These calculated values have been blurred a little, so none is exact

β-Ga2O3 (C2/m), Be on Ga's site next to N on O's site by approximate HSE06 => transition level above valence band (-1/-2) 3.58 eV
germanium, Ga_Ge substitution beside Ga in place of one Ge atom by approximate HSE06 (remark: Ga_Ge–Ga_Ge(-1) may not be converged) => transition level above valence band (-1/-2) 0.58 eV
α-quartz SiO2, Zr at a site normally held by Si adjacent to one K atom in an interstitial position by approximate HSE06 => binding energy associated with Zr_Si(0) + K_i(+1) → Zr_Si–K_i(+1) -0.06 eV
monoclinic HfO2, Nb_Hf substitution next to the O vacancy by approximate HSE06 => binding energy (positive if they attract) (Nb_Hf(-1) + v_O(-2) → Nb_Hf–v_O(-3)) 0.58 eV
α-Al2O3 (R-3c), C_Al-V_Al pair by approximate HSE06 (remark: v_Al can rearrange into a lower defect) => binding energy (positive if they attract) (C_Al(+1) + v_Al(-1) → C_Al–v_Al(0)) 2 eV
bixbyite Y2O3, nearest-neighbor pair of a zirconium atom occupying an yttrium site and aluminum in place of one yttrium atom by approximate HSE06 => thermodynamic charge transition level (+1/0) from the valence band 4.93 eV
diamond cubic Si, Bi_Si-Bi_Si pair by approximate HSE06 => transition level above valence band (+2/+1) 0.62 eV
rutile SnO2, Mg at a Sn site by approximate HSE06 => transition level below conduction band (0/-1) 2.04 eV
zinc-blende SiGe, interstitial O atom with substitutional B on the Ge site as its nearest neighbour, an ordered alloy by approximate HSE06 => energy gain upon B_Ge(-1) + O_i(0) → B_Ge–O_i(-1) 0.67 eV
4H-SiC (P63mc), B_C-B_C complex by approximate HSE06 (remark: B_C–B_C(+4) may not be converged; at or just beyond a band edge in HSE06) => thermodynamic charge transition level (+4/+1) from the valence band -0.09 eV
baddeleyite (ZrO2), 1NN complex of a vacancy left by a missing O atom with the N_O substitutional defect by approximate HSE06 => thermodynamic charge transition level (+4/+1) from the valence band 1.69 eV
Sc2O3, Zn_Sc-V_Sc pair in charge state -4, bixbyite by approximate r2SCAN (remark: The guest and the vacancy have formal charges of one sign, so they may repel, and be kept together only by the definition) => migration energy (in all three dimensions) 1.79 eV
wurtzite GaN, As in place of one N atom next to a H interstitial by approximate HSE06 => (+1/-1) level measured from the valence band maximum 2.24 eV
HfZrO4 (Pc), 1NN complex of one La atom in place of a host Zr atom with Si substituting for Hf, an ordered alloy by approximate HSE06 => reaction energy gain for La_Zr(-1) + Si_Hf(+1) → La_Zr–Si_Hf(0) 0.74 eV
zinc-blende ZnSe, P_i with charge +1 by approximate r2SCAN => activation energy for migration (in all three dimensions) 0.35 eV
rutile TiO2 (P42/mnm), Ti vacancy by approximate HSE06 (remark: sensitive to the host's soft mode; the host may rearrange around v_Ti(0)) => transition level below conduction band (0/-4) 1.76 eV
wurtzite BeO, vacancy left by a missing O atom in the first coordination shell of interstitial H by approximate HSE06 => ε(-1/-3) above the valence band maximum 8.88 eV
hcp Ti, Re on Ti moving with a neighbouring V_Ti by approximate r2SCAN => diffusion barrier (within the (0 0 1) plane) 0.89 eV
h-BN, Mg on B's site next to Si on B's site by approximate HSE06 => association energy for Mg_B(+1) + Si_B(+1) → Mg_B–Si_B(+2) -0.01 eV
C (Fd-3m), vacancy on the C sublattice with B substituting for C as its nearest neighbour by approximate HSE06 => ε(+1/0) measured down from the conduction band edge 4.91 eV
bulk 2H-MoS2, O_S substitution beside substitutional N on the S sublattice by approximate HSE06 (remark: N_S–O_S(0) has its parts in two layers) => binding energy (positive if they attract) (between neutral defects) 0.07 eV
2H-WSe2 (P63/mmc), W vacancy by approximate HSE06 => 0/-1 level relative to the VBM 0.82 eV
Co (P63/mmc), Re migration by the vacancy mechanism, hcp, on Co's site, paired with a vacancy of Co by approximate r2SCAN => rate-limiting migration barrier (in all three dimensions) 0.09 eV
wurtzite AlN, Hf_Al-Zn_Al complex by approximate HSE06 => neutral complex dissociation energy 4.27 eV